Machine-learning estimates for materials that may not exist.

[ML-r2SCAN] (1 1 0)-oriented AlLi3Ge4 surface (Pm-3m): work function = 3.74 eV
[ML-PBEsol] (1 0 3)-oriented ThCr2Si2-type Ir2YSi2 surface: work function = 4.39 eV
[ML-r2SCAN] (1 0 0)-oriented Ba13B66 surface (P4/mmm): work function = 3.05 eV
[ML-r2SCAN] Mg3Pd4Bi (Im-3m), (100) surface: work function = 4.16 eV
[ML-r2SCAN] (1 0 2)-oriented NiSrNaN2 surface (Pnma): work function = 2.44 eV
[ML-r2SCAN] Ba2YbMnO6 (Fm-3m), (311) surface: work function = 4.51 eV
[ML-PBEsol] (20-21)-oriented Zn3Ir2 surface (P-3): work function = 4.72 eV
[ML-r2SCAN] (01-12)-oriented Ni5Sn surface (R-3c): work function = 4.59 eV
[ML-r2SCAN] (1 5 1)-oriented Cr5Mo surface (Cmmm): work function = 4.23 eV
[ML-r2SCAN] (0 1 3)-oriented AuCu3BaPo2 surface (P2_1/m): work function = 3.73 eV
[ML-r2SCAN] (1 1 2)-oriented Mn8Nb3Hf surface (Cm): work function = 4.06 eV
[ML-r2SCAN] Sn4C (P-3m1), (01-11) surface: work function = 4.35 eV